Surrogate-model predictions

I4/mmm NbGa3(101) on Fd-3m Si(100); estimated r²SCAN+rVV10 (remark: this method failed a lab check: work of separation); work of separation 2.52 J m-2